Values estimated by a neural network for real and hypothetical materials (not simulated directly).

[ML-HSE06 + spin-orbit coupling] gallium antimonide/ZnS₁₋ₓSeₓ (x = 0.5) interface, strained to CdSe (001) (remark: this method failed a lab check): ΔEc (second layer relative to the first layer) = -0.33 eV
[ML-r2SCAN+rVV10] CoAl(110) on Ta-ended TaB2(0001) (aluminium diboride structure) (remark: this method failed a lab check): separation work = 5.03 J/m^2
[ML-r2SCAN] YNbO₄ (yttrium orthoniobate) (P2₁), (010) surface: ionization potential (IP) = 7.59 eV
[ML-PBEsol] Al1 Bi1 Ta6 (Pm3̄): G = 40.1 GPa
[ML-r2SCAN] Fe7 N2 Pd1(100) (P4/mmm): work function Φ = 4.16 eV
[ML-r2SCAN] Au1 La1 Pt1 Sn1 (P6₃mc): ΔEf = -0.91 eV atom⁻¹
[ML-r2SCAN] Br3 Cl2 K9 O15 Rb6 (P1̄): compression modulus = 24.8 GPa
[ML-r2SCAN] K1 Np1 O3(100) (Pnma): surface energy γ = 0.66 J/m^2
[ML-r2SCAN+rVV10 with HSE06 band edges] molybdenum(111)–1L-SnS interface (remark: this method failed a lab check): barrier height ΦBn = 0.75 eV
[ML-r2SCAN] Ge1 O3 Zn2 (P2₁/c): effective mass of electrons = 0.89 m_0
[ML-r2SCAN] Al1 Hf1 Ir1 Mn1 (I4̄m2): ΔEf = -0.70 eV atom⁻¹
[ML-r2SCAN+rVV10 with HSE06 band edges] Na2 S4 Ti1 Zn1 (I4̄), Ti vacancy (VTi), at the chemical potential limit most favorable to the defect (remark: further charges may be stable): midgap formation energy = 2.22 eV
[ML-r2SCAN+rVV10] Pt₃Sn(111)–1L-h-BN interface: ideal work of separation (unrelaxed) = 0.42 J/m^2
[an ML model of a learned potential] amorphous Ge33Si8Te59: volumetric mass density = 5.09 g/cm^3
[ML-r2SCAN] As1 Cu10 P14 (I4̄): plasma frequency = 2.40 eV
[ML-HSE06] AlCrS3 (Pnma): estimated band gap = 2.81 eV
[ML-r2SCAN+rVV10 with HSE06 band edges] Fm-3m Cu(100) on P-3m1 MgAl2C2(10-11), fit 3 (remark: this method failed a lab check): barrier height ΦBn = 1.58 eV
[ML-r2SCAN] α-elemental chromium, In at infinite dilution: solution energy E_sol (elemental solute reference) = 1.23 eV
[ML-r2SCAN+rVV10] As-Te-In glass (24 at.% Te and 20 at.% In, balance As) (remark: a learned potential made the glass): tensile modulus = 31.1 GPa
[ML-r2SCAN] ω-hafnium metal, Sc at infinite dilution: solution energy E_sol (elemental solute reference) = 0.03 eV
[ML-r2SCAN+rVV10] film of vanadium nitride (100) [Fm3̄m] on Ba₃As₂O₈(0001) [R3̄m] (remark: this method failed a lab check): ideal work of separation (W_sep) = 0.45 J/m^2
[ML-r2SCAN] Ag1 Cs7 Ge21 Pt30 (Cmcm): compression modulus = 58 GPa
[ML-r2SCAN with HSE06 band edges] B1 Cu1 Se2 (Pna2₁), B vacancy (VB), at the chemical potential limit most favorable to the defect (remark: further charges may be stable): midgap formation energy = -0.36 eV
[ML-r2SCAN+rVV10] Se-Ge-Ga-Te glass (23 at.% Ge, 18 at.% Ga and 17 at.% Te, balance Se) (remark: a learned potential made the glass): volumetric mass density = 4.87 g/cm^3
[ML-r2SCAN] Zr₃In/boron phosphide (001) Schottky contact: γ_int = 0.28 J/m^2
[ML-r2SCAN] Ag1 Pt1 Rh1(100) (Pnma): surface energy γ = 1.48 J/m^2
[ML-r2SCAN] Ga2 Ir1 La1 Rh1(102) (P4/nmm): work function Φ = 3.80 eV
[ML-r2SCAN] Ba2 Nb10 O32 Ta5 (P1): compression modulus = 148 GPa
[ML-r2SCAN+U] Ag1 Cu1 F6 Mg1 (P2₁/c): ΔEf = -2.30 eV atom⁻¹
[ML-HSE06 on a learned potential's paths] Ag1 Ba1 Tb1 Te3 (Cmcm), interstitial Ag (Agᵢ) diffusion, ion charge: 1, path: the easiest: migration barrier = 0.74 eV
[ML-r2SCAN] Ba1 F4 Ra1 (I4₁/amd), T/K = 300: monoisotopic lattice thermal conductivity = 4.2 W/m-K
[ML-r2SCAN] Au3 Ca7(121) (Pbca): surface energy γ = 0.61 J/m^2